Surrogate-model predictions

estimated HSE06 predicts that a Si-on-Al substitution adjacent to a Re-on-Al substitution in theta-aluminum(III) oxide (remark: shallow levels aren't counted) has a double donor level (+2/+1) above E_v of 3.49 eV.
ML-estimated HSE06 gives Ge on Ti's site next to interstitial F in rutile TiO2 (P42/mnm) (remark: shallow levels aren't counted) an acceptor level (0/−1) above E_v of 0.7 eV.